Calculated results with some random noise added

Sb$_{\mathrm{i}}$ diffusion in zinc blende AsB (q=+1) was studied in approximate DFT (r2SCAN), where its migration barrier for 3D diffusion equals 2.99 eV. Ge substituting for Si adjacent to Ge substituting for Si in 4H-CSi was studied in approximate hybrid DFT (HSE06), where its E$_{bind}$ for E$_F$ = E$_v$ + E$_g$/2 (> 0 is attractive) equals 0.06 eV. Al vacancy in wurtzite AlN (space group P63mc) was studied in approximate hybrid DFT (HSE06) (remark: v_Al can rearrange into a lower defect), where its (−/2−) defect level above the top of the valence band equals 2.78 eV. S substituting for O adjacent to Sc substituting for Hf in monoclinic HfO$_2$ was studied in approximate hybrid DFT (HSE06) (remark: S_O–Sc_Hf(+5) may not be converged; the host may rearrange around S_O(+6); S_O(+6) may not be converged; a level of S_O–Sc_Hf may be missing), where its E$_{bind}$ for S$_{\mathrm{O}}^{••••••}$ + Sc$_{\mathrm{Hf}}$′ → (S$_{\mathrm{O}}$-Sc$_{\mathrm{Hf}}$)$^{•••••}$ (> 0 is attractive) equals 1.9 eV. F on N's site next to interstitial F in wurtzite GaN (space group P63mc) was studied in approximate hybrid DFT (HSE06) (remark: F_i can rearrange into a lower defect), where its E$_{bind}$ for F$_{\mathrm{N}}^{••}$ + F$_{\mathrm{i}}$′ → (F$_{\mathrm{N}}$-F$_{\mathrm{i}}$)$^{•}$ (> 0 is attractive) equals 2.91 eV. Within approximate hybrid DFT (HSE06), an interstitial H atom adjacent to an interstitial H atom in h-BN is found to have an E$_{bind}$ for H$_{\mathrm{i}}$′ + H$_{\mathrm{i}}^{•}$ → (H$_{\mathrm{i}}$-H$_{\mathrm{i}}$)$^{×}$ (> 0 is attractive) of 2.83 eV. N on O's site next to interstitial H in beta-Ga2O3 (space group C2/m) was studied in approximate hybrid DFT (HSE06) (remark: N_O–H_i(+5) may not be converged), where its (5+/3+) defect level above the top of the valence band equals 0.61 eV. Within approximate hybrid DFT (HSE06), N substituting for O adjacent to Zr substituting for Sc in C-type O$_3$Sc$_2$ is found to have a (0/2−) defect level above the top of the valence band of 5.91 eV. Within approximate hybrid DFT (HSE06), Al substituting for La adjacent to Ge substituting for La in hexagonal La$_2$O$_3$ (space group No. 164) is found to have an E$_{bind}$ for E$_F$ = E$_v$ + E$_g$/2 (> 0 is attractive) of 0.01 eV. N substituting for O adjacent to an O-site vacancy in cubic O$_3$Y$_2$ (space group No. 206) was studied in approximate hybrid DFT (HSE06), where its (0/−) defect level above the top of the valence band equals 4.53 eV. Ga substituting for Al adjacent to Si substituting for Al in theta-Al$_2$O$_3$ was studied in approximate hybrid DFT (HSE06), where its E$_{bind}$ for Ga$_{\mathrm{Al}}^{×}$ + Si$_{\mathrm{Al}}^{•}$ → (Ga$_{\mathrm{Al}}$-Si$_{\mathrm{Al}}$)$^{•}$ (> 0 is attractive) equals 0.19 eV. Within approximate hybrid DFT (HSE06), Au on Si's site next to interstitial Li in diamond cubic Si (space group Fd-3m) is found to have an E$_{bind}$ for Au$_{\mathrm{Si}}$′ + Li$_{\mathrm{i}}^{•}$ → (Au$_{\mathrm{Si}}$-Li$_{\mathrm{i}}$)$^{×}$ (> 0 is attractive) of 1.01 eV. Within approximate DFT (r2SCAN), Br migration by the interstitial mechanism in TiO2 (space group P42/mnm) (rutile, charge -1) (remark: In r2SCAN another form that isn't compact lies up to 0.2 eV below the one that the barrier counts from; The lowest form's or the saddle's largest moves, in the smaller cell and then in HSE06, add up to over 0.8 Å, so HSE06's value is less sure) is found to have a migration barrier for 3D diffusion of 2.12 eV. As substituting for Si adjacent to As substituting for Si in alpha-quartz O$_2$Si was studied in approximate hybrid DFT (HSE06), where its E$_{bind}$ for As$_{\mathrm{Si}}^{•}$ + As$_{\mathrm{Si}}^{•}$ → (As$_{\mathrm{Si}}$-As$_{\mathrm{Si}}$)$^{••}$ (> 0 is attractive) equals -1.09 eV. C substituting for N adjacent to C substituting for N in β-N$_4$Si$_3$ was studied in approximate hybrid DFT (HSE06), where its E$_{bind}$ for C$_{\mathrm{N}}^{×}$ + C$_{\mathrm{N}}^{×}$ → (C$_{\mathrm{N}}$-C$_{\mathrm{N}}$)$^{×}$ (> 0 is attractive) equals 1.85 eV. Within approximate hybrid DFT (HSE06), Hf substituting for In adjacent to Sn substituting for In in GaInO$_4$Zn (space group No. 10) (ordered alloy) is found to have an E$_{bind}$ for n-type limit, E$_F$ = E$_c$ (> 0 is attractive) of -0.12 eV. Within approximate hybrid DFT (HSE06), Na substituting for Ca adjacent to a F self-interstitial in fluorite CaF$_2$ is found to have an E$_{bind}$ for Na$_{\mathrm{Ca}}$′ + F$_{\mathrm{i}}$′ → (Na$_{\mathrm{Ca}}$-F$_{\mathrm{i}}$)′′ (> 0 is attractive) of -0.45 eV. Within approximate DFT (r2SCAN), Ag migration by the vacancy mechanism in Au (space group Fm-3m) (fcc, on Au's site, paired with a vacancy of Au) is found to have a migration barrier for 3D diffusion of 0.57 eV. Fe$_{\mathrm{i}}$ diffusion in diamond-cubic C (q=+1, unpaired electrons: 1) was studied in approximate DFT (r2SCAN), where its migration barrier for 3D diffusion equals 1.64 eV. P substituting for Si adjacent to Ti substituting for Hf in zircon-type HfO$_4$Si was studied in approximate hybrid DFT (HSE06), where its (−/2−) defect level below the bottom of the conduction band equals 1.58 eV. Within approximate hybrid DFT (HSE06), S$_{\mathrm{i}}$ diffusion in orthorhombic N$_2$OSi$_2$ (q=0) is found to have a barrier to migration in the [0 0 1] direction of 0.62 eV. Within approximate hybrid DFT (HSE06), O substituting for S adjacent to Ti substituting for Mo in molybdenite (MoS$_2$) (space group No. 194) is found to have an E$_{bind}$ for O$_{\mathrm{S}}^{×}$ + Ti$_{\mathrm{Mo}}$′′ → (O$_{\mathrm{S}}$-Ti$_{\mathrm{Mo}}$)′′ (> 0 is attractive) of 0.16 eV. Within approximate hybrid DFT (HSE06), F substituting for O adjacent to Hf substituting for Al in rhombohedral AlLaO$_3$ (space group No. 167) is found to have a (2+/+) defect level below the bottom of the conduction band of 0.24 eV. Within approximate hybrid DFT (HSE06), N on O's site next to a vacancy of In in bixbyite In2O3 (space group Ia-3) is found to have an E$_{bind}$ for neutral pair from neutral constituents (> 0 is attractive) of 4.2 eV. Within approximate hybrid DFT (HSE06), Ge on Zr's site next to Y on Zr's site in monoclinic ZrO2 (space group P21/c) is found to have an E$_{bind}$ for Ge$_{\mathrm{Zr}}^{•}$ + Y$_{\mathrm{Zr}}$′ → (Ge$_{\mathrm{Zr}}$-Y$_{\mathrm{Zr}}$)$^{×}$ (> 0 is attractive) of 0.26 eV. Within approximate hybrid DFT (HSE06), Al substituting for Mg adjacent to N substituting for O in MgO is found to have a (2+/+) defect level above the top of the valence band of 0.47 eV. Within approximate hybrid DFT (HSE06), Y substituting for Hf in HfO$_4$Zr (space group No. 7) (ordered alloy) (remark: the host may rearrange around Y_Hf(+1)) is found to have a (+/0) defect level above the top of the valence band of 0.22 eV.